ML-HSE06 + spin-orbit coupling gives the In0.25Al0.75N/In0.3125Al0.6875N interface (substrate: ZnO(0001)) a predicted band gap Eg of the second layer of 3.0 eV.